However they are worded, all statements below give machine-learned estimates of the named method's results, not calculations or measurements. Some random noise has been added.

For the segregation energy per atom (most stable interface position minus a position inside the semiconductor) for the Ge-on-Si substitution at an interface site in the Zr (hcp)/Si(111) stack (remark: an idealized interface), the ML-estimated DFT-r2SCAN value is -0.55 eV.
For the interface segregation energy (referenced to the dopant inside the semiconductor, negative if the best interface site attracts it) for the Au interstitial at the Ge(110) face beneath a layer of ZrZn (remark: an idealized interface), the ML-estimated DFT-r2SCAN value is -2.8 eV.
In ML-estimated DFT-r2SCAN, the segregation energy associated with Sn on a host lattice site at the buried interface of Li-covered Si(001) (remark: an idealized interface) is -1.45 eV.
The ML-estimated DFT-r2SCAN prediction for the segregation energy (energy change on moving the dopant from inside the semiconductor to its most stable interface site) of Hf at an interstitial site where Hf5Ge3 meets Si(110) (remark: an idealized interface) is -3.99 eV.
Property: interfacial segregation energy (energy at the preferred interface site, taking the semiconductor interior as zero); system: the Ta interstitial sitting between the a-Ga2O3 film and the Si(001) surface (remark: an idealized interface; a learned potential made the glass); ML-estimated DFT-r2SCAN value: about -0.4 eV.
Note on In on the Si sublattice at the plane of contact between NbC (rock salt) and Si(001) (remark: an idealized interface): dopant segregation energy (best interface site relative to the semiconductor interior, negative if the interface is preferred) with ML-estimated DFT-r2SCAN is -1.2 eV.
Result for the C-on-Si substitution where a-ScTaO4 meets Si(001) (remark: an idealized interface; a learned potential made the glass), ML-estimated DFT-r2SCAN level, bulk-to-interface segregation energy: about -1.02 eV.
For a system consisting of substitutional In at the interface of SiGe(001) with an overlayer of EuSi2 (remark: an idealized interface), the ML-estimated DFT-r2SCAN bulk-to-interface segregation energy is about -0.7 eV.
This section concerns interstitial Co at the interface of SiGe(110) with an overlayer of SrSi (remark: an idealized interface), whose interface segregation energy (referenced to the dopant inside the semiconductor, negative if the best interface site attracts it) in ML-estimated DFT-r2SCAN is -1.8 eV.
The segregation energy for the Sc interstitial at the boundary between Si(111) and a film of Nb6C5 (remark: an idealized interface), according to ML-estimated DFT-r2SCAN, is -2.8 eV.
The short answer is that the ML-estimated DFT-r2SCAN best-site segregation energy (interface minus semiconductor interior) for the Zr_i defect at the interface that Si(001) forms with Zr6FeAl2 (remark: an idealized interface) is -2.70 eV.
Within ML-estimated DFT-r2SCAN, the energy of segregation (dopant at the optimal interface site minus dopant in the semiconductor) for the Sn/Si(001) interface with the Sb_Si substitutional defect (remark: an idealized interface) comes to -1.01 eV.
For a system consisting of substitutional N at an interface site in the a-SnO2/Si(001) stack (remark: an idealized interface; a learned potential made the glass), the ML-estimated DFT-r2SCAN interface segregation energy (referenced to the dopant inside the semiconductor, negative if the best interface site attracts it) is -1.96 eV.
